{"formula": "monoclinic BaWTeO5F2", "sg": "P21/c", "case": "N on the O site", "xc": "ML-DD-RSH-CAM", "remark": "further charges may be stable", "(1-/0) CTL above the VBM [eV]": 2.66}
{"formula": "CsTiPo2", "sg": "C2/c", "case": "interstitial Ti", "xc": "ML-r2SCAN+rVV10 with HSE06 band edges", "remark": "further charges may be stable", "(1-/0) CTL above the VBM [eV]": 1.60}
{"formula": "gurimite (Ba3V2O8)", "case": "N on the O site", "xc": "ML-HSE06", "remark": "further charges may be stable", "(1-/0) CTL above the VBM [eV]": 2.42}
{"formula": "monoclinic Sr2AlGeP", "sg": "P21/m", "case": "Si on the Ge site", "xc": "ML-DD-RSH-CAM", "remark": "further charges may be stable", "(1-/0) CTL above the VBM [eV]": 0.90}
{"formula": "BaSiF6", "sg": "R-3m", "case": "Al on Si's site", "xc": "ML-r2SCAN with HSE06 band edges", "remark": "further charges may be stable", "(1-/0) CTL above the VBM [eV]": 2.59}
{"formula": "hexagonal Sr3(BO3)P", "sg": "P63/mmc", "case": "C on the P site", "xc": "ML-r2SCAN with HSE06 band edges", "remark": "further charges may be stable", "(1-/0) CTL above the VBM [eV]": 1.80}
{"formula": "BeSnAsP", "sg": "I212121", "case": "Ni on Sn's site", "xc": "ML-HSE06", "remark": "further charges may be stable", "(1-/0) CTL above the VBM [eV]": 0.19}
{"formula": "orthorhombic ZnGeSiO5", "sg": "Pnnm", "case": "O vacancy defect", "xc": "ML-r2SCAN with HSE06 band edges", "remark": "further charges may be stable", "(1-/0) CTL above the VBM [eV]": 4.76}